Output of a DFT surrogate for materials that may not exist (not first-principles results)

Calculations on amorphous nickel-silicon-nitrogen (58 at.% Ni, 4 at.% Si and 38 at.% N) with ML-r²SCAN (remark: a learned potential made the glass; the modulus is about 15% above a fully relaxed glass's) yield a tensile modulus of 112 GPa.

Calculations on amorphous Nb18.7Ti11.5O69.8 with ML-r²SCAN+rVV10 (remark: a learned potential made the glass) yield a tensile modulus of 84 GPa.

Calculations on amorphous B73Ti27 oxide with ML-r²SCAN+rVV10 (remark: a learned potential made the glass) yield a tensile modulus of 48.1 GPa.

With ML-r²SCAN+rVV10, we obtain for amorphous Hf21.9Y8.1La4.2Zr1.1O64.6 (remark: a learned potential made the glass) a tensile modulus of 128 GPa.

Calculations on amorphous Ga21.7Zn17.1Hf3.8O57.4 with ML-r²SCAN+rVV10 (remark: a learned potential made the glass) yield a tensile modulus of 105 GPa.

Calculations on amorphous strontium-indium (89 at.% Sr and 11 at.% In) with ML-r²SCAN+rVV10 (remark: a learned potential made the glass) yield a tensile modulus of 17.0 GPa.

Calculations on amorphous Hf35.2Si1.9Al1.5O30.7N30.7 with ML-r²SCAN+rVV10 (remark: a learned potential made the glass) yield a tensile modulus of 166 GPa.

With ML-r²SCAN+rVV10, we obtain for amorphous Al oxynitride with 13% N (remark: a learned potential made the glass) a tensile modulus of 173 GPa.

With ML-r²SCAN+rVV10, we obtain for amorphous phosphorus-tellurium-selenium (8 at.% P, 52 at.% Te and 40 at.% Se) (remark: a learned potential made the glass) a tensile modulus of 17.0 GPa.

With ML-r²SCAN+rVV10, we obtain for amorphous Al24.4Lu17O51.6N7 (remark: a learned potential made the glass) a tensile modulus of 135 GPa.

With ML-r²SCAN, we obtain for amorphous iron-silicon-boron (65 at.% Fe, 14 at.% Si and 21 at.% B) (remark: a learned potential made the glass; the modulus is about 15% above a fully relaxed glass's) a tensile modulus of 186 GPa.

With ML-r²SCAN+rVV10, we obtain for amorphous Pb39.6Nb5.9O54.4 (remark: a learned potential made the glass) a tensile modulus of 31.2 GPa.

With ML-r²SCAN+rVV10, we obtain for amorphous germanium-silicon-antimony-tellurium (24 at.% Ge, 8 at.% Si, 20 at.% Sb and 48 at.% Te) (remark: a learned potential made the glass) a tensile modulus of 25.0 GPa.

Calculations on amorphous germanium-tellurium-selenium (43 at.% Ge, 51 at.% Te and 6 at.% Se) with ML-r²SCAN+rVV10 (remark: a learned potential made the glass) yield a tensile modulus of 26.3 GPa.

With ML-r²SCAN+rVV10, we obtain for amorphous Hf20.4Zr17.3O36.1N26.2 (remark: a learned potential made the glass) a tensile modulus of 157 GPa.

With ML-r²SCAN, we obtain for amorphous W27Y32Fe17Si24 (remark: a learned potential made the glass; the modulus is about 15% above a fully relaxed glass's) a tensile modulus of 98 GPa.

Calculations on amorphous Hf19.5Al11.9Sc8.3O42.2N18.1 with ML-r²SCAN+rVV10 (remark: a learned potential made the glass) yield a tensile modulus of 158 GPa.

With ML-r²SCAN, we obtain for amorphous zirconium-nickel-nitrogen (64 at.% Zr, 12 at.% Ni and 24 at.% N) (remark: a learned potential made the glass; the modulus is about 15% above a fully relaxed glass's) a tensile modulus of 125 GPa.

Calculations on amorphous Ge81As12Ga7 oxide with ML-r²SCAN+rVV10 (remark: a learned potential made the glass) yield a tensile modulus of 43.9 GPa.

With ML-r²SCAN+rVV10, we obtain for amorphous Al30.3Y5.5Hf3.5O60.7 (remark: a learned potential made the glass) a tensile modulus of 145 GPa.

With ML-r²SCAN+rVV10, we obtain for amorphous Al93Ti7 oxide (remark: a learned potential made the glass) a tensile modulus of 161 GPa.

With ML-r²SCAN+rVV10, we obtain for amorphous silicon-antimony-tellurium (14 at.% Si, 14 at.% Sb and 72 at.% Te) (remark: a learned potential made the glass) a tensile modulus of 18.3 GPa.

Calculations on amorphous Sn15.2Mg8.8Hf6Ta5.3O64.6 with ML-r²SCAN+rVV10 (remark: a learned potential made the glass) yield a tensile modulus of 127 GPa.

Calculations on amorphous Sn61Al24Fe15 oxide with ML-r²SCAN+rVV10 (remark: a learned potential made the glass) yield a tensile modulus of 136 GPa.